| Compound | Space group | System | Functional | Remark | Result |
|---|---|---|---|---|---|
| TbHg(100)/SiB<sub>3</sub>(010) | - | - | ML-r2SCAN+rVV10 with HSE06 band edges | this method failed a lab check; 4f levels left out | electron barrier 0.70 eV |
| In3GaHg2Te8 | I-4 | Ge on Te's site | an ML model of the study of a defect (r2SCAN+rVV10, against HSE06's band edges) | further charges may be stable | defect's formation energy in mid-gap, under the growth that favours it 1.71 eV |
| Pt6Sn5 | C2/c | (021) surface | ML-r²SCAN | - | surface energy 1.07 J/m2 |
| GeLa<sub>2</sub>Te<sub>4</sub> | #160 | v<sub>Te</sub>, at the allowed chemical potentials that minimize its formation energy | ML-r2SCAN+rVV10 with HSE06 band edges | further charges may be stable | formation energy with Fermi level in mid gap 2.22 eV |
| Cs<sub>3</sub>VTe<sub>3</sub>S | #62 | temperature: 300 | ML-r2SCAN+rVV10 | - | mean lattice thermal conductivity with one isotope of each element at 300 K by the Boltzmann equation in r2SCAN 0.261 W/(m K) |
| NdMoO<sub>4</sub>Br | #2 | Nb<sub>Mo</sub> | ML-HSE | further charges may be stable; 4f levels left out | transition level above valence band (0/-1) 0.77 eV |
| NdS(100)/hexagonal MoTe<sub>2</sub>(0001) | - | - | ML-r2SCAN+rVV10 with HSE06 band edges | this method failed a lab check; 4f levels left out | electron barrier 0.26 eV |
| K<sub>6</sub>Ca<sub>5</sub>TiBi<sub>7</sub>Sb | #15 | - | ML-HSE | - | estimated band gap 0.89 eV |
| MgCoSiO<sub>4</sub> | #62 | - | ML-HSE | - | estimated band gap 4.61 eV |
| Be2NiF8 | Pbcn | - | ML-r2SCAN+U | - | shear modulus 23.1 GPa |
| BaYAgTe<sub>3</sub> | #11 | - | ML-r2SCAN+rVV10 | - | mean electron effective mass 0.42 m_e |
| InGaF<sub>4</sub> | #63 | - | ML-r²SCAN | - | electronic permittivity 3.00 |
| Ga<sub>12</sub>S<sub>17</sub>F | #139 | - | ML-r²SCAN | - | formation energy -0.80 eV/atom |
| Cs3Au3Bi2 | Ibam | - | ML-r²SCAN | - | bulk modulus 14.7 GPa |
| Pb(001) in contact with WSi<sub>2</sub>(001) | - | - | ML-r2SCAN+rVV10 | this method failed a lab check | work of separation 1.39 J/m² |
| F-43m BeS(110) on R-3c In2O3(0001), fit 3 | - | - | ML-r2SCAN+rVV10 with HSE06 band edges | - | valence offset (film less substrate) 1.43 eV |
| amorphous cobalt-aluminum-zirconium (65 at.% Co, 20 at.% Al and 15 at.% Zr) | - | - | ML-r²SCAN | a learned potential made the glass; the modulus is about 15% above a fully relaxed glass's | Young's modulus 137 GPa |
| SrLa<sub>5</sub>In<sub>3</sub> | #189 | - | ML-r²SCAN | - | formation energy -0.47 eV/atom |
| amorphous Ga19Te67S14 | - | - | an ML model of a learned potential | - | density 5.21 g/cm³ |
| Ni<sub>2</sub>Ga<sub>3</sub>/CdZnTe<sub>2</sub>(001) interface | - | - | ML-r2SCAN with HSE06 band edges | this method failed a lab check | electron barrier 0.65 eV |
| ScCu<sub>2</sub>Ga/H-terminated diamond(111) interface | - | - | ML-r2SCAN with HSE06 band edges | this method failed a lab check | electron barrier 4.56 eV |
| amorphous calcium-lanthanum-selenium (21 at.% Ca, 20 at.% La and 59 at.% Se) | - | - | ML-r2SCAN+rVV10 | a learned potential made the glass | Young's modulus 40.2 GPa |
| B dissolved in Ni at 550 K | - | - | ML-r²SCAN | - | free energy of segregation to grain boundaries -1.63 eV |
| C2/c Y2SiO5(11-1) on P-3m1 CaMg2Sb2(0001), fit 2 | - | - | ML-r2SCAN+rVV10 | this method failed a lab check | work of separation 1.17 J/m² |